A fitted model's guesses.

We ran ML-hybrid DFT (HSE06) on ZnAsP in Pna21 and found that its estimated band gap is 1.9 eV.
We ran ML-DFT (r2SCAN) on orthorhombic TmOsB4 in Pbam and found that its bulk modulus is 252 GPa.
We ran ML-DFT (r2SCAN) on rhombohedral Ca4PtAu2 in R-3m and found that its bulk modulus is 47 GPa.
We ran ML-r²SCAN+rVV10 on amorphous TeO2–SiO2 (76 mol% TeO2, 24 mol% SiO2) (remark: a learned potential made the glass) and found that its Young's modulus is 49 GPa.
When monoclinic MnRh5 in P2/m is calculated with ML-DFT (PBEsol), the phonon-limited resistivity at 300 K is 23 μΩ cm.
We ran ML-DFT (r2SCAN) on tetragonal strontium thioaluminate (SrAl2S4) in I422 and found that its energy of formation is -1.7 eV/atom.
When RhSn on top of GaN(0001) is calculated with ML-r²SCAN with HSE06 band edges (remark: this method failed a lab check), the electron barrier is 0.8 eV.
We ran ML-r²SCAN+rVV10 on monolayer BiOI on Ir(110) and found that its unrelaxed work of separation is 1.0 J/m².